Rough figures, taken from calculations and perturbed at random

1. α-Al2O3, Cl_O-H_i pair: approximate HSE06 (remark: a lower state of Cl_O–H_i(+3) may be missing) +3/+2 ionization level above the VBM 0.34 eV